Rb3Sb2Br9 (P-1)
functional: ML-r2SCAN+rVV10
energy offset of the second conduction band from the first: 0.21 eV